Estimated by a model fitted to DFT

Q: What does estimated DFT-HSE06 give for Be on In's site next to C on P's site in zinc-blende InP (space group F-43m) (remark: shallow levels aren't counted)?
A: The E(1+/2+) - E_VBM is 0.24 eV.

Q: What does estimated DFT-HSE06 give for Ag on Mg's site next to a vacancy of O in MgO (space group Fm-3m) (remark: shallow levels aren't counted)?
A: The E(1+/2+) - E_VBM is 1.15 eV.

Q: What does ML-predicted DFT-HSE06 give for the Be_In–Al_In pair in c-In2O3 (remark: shallow levels aren't counted)?
A: The E(1-/0) - E_VBM is 1.33 eV.

Q: What does surrogate DFT-HSE06 give for the Zr_Hf–Ge_Si pair in hafnon (HfO4Si) (remark: shallow levels aren't counted)?
A: The E(2-/0) - E_VBM is 5.76 eV.

Task: estimate the ML-estimated DFT-HSE06 result for the Cr_i–F_O pair in monoclinic GaInO4Zn (space group P2/m) (compositionally ordered alloy) (remark: shallow levels aren't counted).
Answer: E(1+/2+) - E_VBM 2.31 eV

Q: What does ML-predicted DFT-HSE06 give for the Fe_i–Mo_Al pair in α-Al2O3 (space group R-3c) (remark: shallow levels aren't counted)?
A: The E(5+/6+) - E_VBM is 0.69 eV.

Q: What does ML-estimated DFT-HSE06 give for the Cr_i–Sn_Zn pair in cubic SZn (remark: shallow levels aren't counted)?
A: The E(2+/3+) - E_VBM is 1.01 eV.

Task: estimate the ML-estimated DFT-HSE06 result for S on O's site next to Si on Cu's site in Cu2O (space group Pn-3m) (remark: shallow levels aren't counted).
Answer: E(0/1+) - E_VBM 1.42 eV

Q: What does ML-predicted DFT-HSE06 give for the Li_i–Si_N pair in orthorhombic N2OSi2 (space group Cmc21) (remark: shallow levels aren't counted)?
A: The E(2-/0) - E_VBM is 5.78 eV.

Q: What does ML-predicted DFT-HSE06 give for P on B's site next to Ta on B's site in BN (space group F-43m) (remark: shallow levels aren't counted)?
A: The E(3+/4+) - E_VBM is 2.06 eV.

Task: estimate the surrogate DFT-HSE06 result for the Li_i–Mo_In pair in CuAu-I ordered As2GaIn (space group P-4m2) (compositionally ordered alloy) (remark: shallow levels aren't counted).
Answer: E(1+/2+) - E_VBM 0.23 eV

Task: estimate the estimated DFT-HSE06 result for Mn on Sn's site next to N on O's site in rutile SnO2 (space group P42/mnm) (remark: shallow levels aren't counted).
Answer: E(0/1+) - E_VBM 1.17 eV

Q: What does estimated DFT-HSE06 give for C on Ga's site next to interstitial Cl in wurtzite GaN (space group P63mc) (remark: shallow levels aren't counted)?
A: The E(1+/2+) - E_VBM is 1.66 eV.

Task: estimate the ML-predicted DFT-HSE06 result for the V_Zr–Fe_Zr pair in monoclinic O2Zr (space group P21/c) (remark: shallow levels aren't counted).
Answer: E(3-/2-) - E_VBM 2.21 eV

Q: What does ML-estimated DFT-HSE06 give for the P_C–Cl_C pair in 3C-CSi (space group F-43m) (remark: shallow levels aren't counted)?
A: The E(0/1+) - E_VBM is 2.2 eV.

Task: estimate the surrogate DFT-HSE06 result for a complex of interstitial vanadium and Ca substituting for La in rhombohedral AlLaO3 (space group R-3c) (remark: shallow levels aren't counted).
Answer: E(2+/3+) - E_VBM 1.36 eV

Task: estimate the estimated DFT-HSE06 result for the O_Zn–Hf_Zn pair in OZn (remark: shallow levels aren't counted).
Answer: E(0/1+) - E_VBM 1.63 eV

Q: What does surrogate DFT-HSE06 give for the V_Ge–I_O pair in rutile GeO2 (space group P42/mnm) (remark: shallow levels aren't counted)?
A: The E(3-/1-) - E_VBM is 2.43 eV.

Task: estimate the ML-predicted DFT-HSE06 result for a vacancy of Ga next to interstitial Li in β-Ga2O3 (space group C2/m) (remark: shallow levels aren't counted).
Answer: E(1-/0) - E_VBM 1.33 eV

Q: What does ML-DFT-HSE06 give for the Br_N–Be_Al pair in AlN (remark: shallow levels aren't counted)?
A: The E(1-/1+) - E_VBM is 4.91 eV.

Task: estimate the estimated DFT-HSE06 result for B on Hf's site next to interstitial Cu in monoclinic HfO2 (space group P21/c) (remark: shallow levels aren't counted).
Answer: E(3-/2-) - E_VBM 5.59 eV

Q: What does ML-DFT-HSE06 give for Ta on Ca's site next to interstitial H in CaF2 (space group Fm-3m) (remark: shallow levels aren't counted)?
A: The E(1-/0) - E_VBM is 8.46 eV.

Task: estimate the surrogate DFT-HSE06 result for the Li_i–Sb_Si pair in alpha-quartz O2Si (space group P3221) (remark: shallow levels aren't counted).
Answer: E(2-/0) - E_VBM 7.13 eV

Q: What does ML-DFT-HSE06 give for a complex of interstitial vanadium and N substituting for O in cubic O3Sc2 (remark: shallow levels aren't counted)?
A: The E(2+/4+) - E_VBM is 1.02 eV.

Task: estimate the surrogate DFT-HSE06 result for the Ta_Zr–Al_Zr pair in monoclinic HfO4Zr (space group Pc) (compositionally ordered alloy) (remark: shallow levels aren't counted).
Answer: E(1-/0) - E_VBM 4.96 eV

Q: What does surrogate DFT-HSE06 give for the Li_i–Ga_N pair in beta-N4Si3 (space group P63/m) (remark: shallow levels aren't counted)?
A: The E(1+/2+) - E_VBM is 1.2 eV.

Task: estimate the ML-predicted DFT-HSE06 result for the Si_i–C_i pair in Si (remark: shallow levels aren't counted).
Answer: E(0/1+) - E_VBM 0.57 eV

Q: What does ML-DFT-HSE06 give for Br on O's site next to C on La's site in hexagonal La2O3 (space group P-3m1) (remark: shallow levels aren't counted)?
A: The E(3+/4+) - E_VBM is 0.5 eV.

Q: What does ML-predicted DFT-HSE06 give for vanadium (V, which isn't a vacancy) on C's site next to a vacancy of C in C (space group Fd-3m) (remark: shallow levels aren't counted)?
A: The E(0/1+) - E_VBM is 0.61 eV.

Q: What does ML-predicted DFT-HSE06 give for the Zn_Ga–Zn_Ga pair in GaP (remark: shallow levels aren't counted)?
A: The E(1-/0) - E_VBM is 0.06 eV.

Task: estimate the ML-estimated DFT-HSE06 result for the V_W–Ge_W pair in 2H-Se2W (remark: shallow levels aren't counted).
Answer: E(2-/1-) - E_VBM 0.73 eV

Task: estimate the surrogate DFT-HSE06 result for the C_i–Fe_Mo pair in 2H-MoS2 (space group P63/mmc) (remark: shallow levels aren't counted).
Answer: E(1-/0) - E_VBM 1.35 eV